| compound | space group | functional | mean interband ε2 from 800 to 2500 nm |
|---|---|---|---|
| Sr2YMnH9 | #164 | ML-DFT (r2SCAN) | 0.1 |